# ML estimates for real and hypothetical materials

When orthorhombic ordered Sn0.5Si0.5 (space group Pnnm) is calculated with ML-r2SCAN meta-GGA, the highest phonon frequency is 405 cm-1.